Mg₃Rh₇Sb₂ [R-3m] by ML-r2SCAN meta-GGA -> elastic tensor component C11 236 GPa